Approximate values from a learned model for possibly hypothetical materials (not first-principles results).

At the ML-r2SCAN with HSE06 band edges level, S on Li's site in LiAlS2 [I-42d] (remark: further charges may be stable) shows a trap level E_t − E_v (0/-1) of 2.02 eV.
At the ML-DFT (PBEsol) level, TaZr₂Sn(211) [P4₂/n] shows a workfunction of 3.89 eV.
At the ML-r2SCAN+rVV10 with HSE06 band edges level, silicon (110) covered by strontium selenide (100), fit 2 shows a valence band offset of SrSe with respect to Si of -1.45 eV.
At the ML-r2SCAN+rVV10 level, P63/mcm Zr5Si3(10-11) on P63mc MgTe(10-10) (remark: this method failed a lab check) shows an interfacial work of separation of 1.43 J/m².